film of OsAl2(001) (I4/mmm) on CdP2(100) (Pna21), lattice match 2 by ML-r2SCAN+rVV10 with HSE06 band edges → ΔE_v (OsAl2 relative to CdP2) 0.51 eV
film of Cu2ZnGeTe4(001) (I-4) on AlP(110) (F-43m) by ML-r2SCAN+rVV10 with HSE06 band edges → ΔE_v (Cu2ZnGeTe4 relative to AlP) 1.13 eV
I41/amd ZrSiO4(100) on Fd-3m MgAl2O4(100) by ML-r2SCAN+rVV10 with HSE06 band edges → ΔE_v (ZrSiO4 relative to MgAl2O4) 0.01 eV
film of Lu2Si2O7(110) (C2/m) on Y3Al5O12(110) (Ia-3d) by ML-r2SCAN+rVV10 with HSE06 band edges → ΔE_v (Lu2Si2O7 relative to Y3Al5O12) -0.13 eV